Estimates for ideal, clean interfaces

formula  theory  remark  work of separation [J/m²]
hexagonal NbSe₂ (0001) on an orthorhombic OsAs₂ (010) substrate  ML-r2SCAN+rVV10  this method failed a lab check: work of separation  0.7
marcasite-type CuSe₂ (010) on an orthorhombic ScSi (010) substrate  ML-r2SCAN+rVV10  -  2
Pm-3m CoGa(110) on P63/mmc MnBi(10-10)  ML-r2SCAN+rVV10  -  1.7
zinc-blende AlSb (111)B on a trigonal SrMg₂As₂ (0001) substrate  ML-r2SCAN+rVV10  -  1.1